ML-r2SCAN+rVV10 predicts that monoclinic Rb3NaTl2Cl6 (C2/m, no. 12) has an electron effective mass of 0.70 electron masses.

ML-r2SCAN+rVV10 predicts that orthorhombic NaH2SI (Pmma, no. 51) has an electron effective mass of 0.40 electron masses.

ML-r²SCAN gives monoclinic AgMn(SeO4)2 (C2/m, no. 12) an electron effective mass of 4.5 electron masses.

ML-r²SCAN predicts that monoclinic NaSn2RuO6 (P21/c, no. 14) has an electron effective mass of 6.9 electron masses.